# Properties predicted by machine learning for possibly hypothetical materials

ML-r2SCAN meta-GGA run on Sc₅Si₃ in contact with CdSe (0001) finished: interface energy per unit area = -1.2 J m-2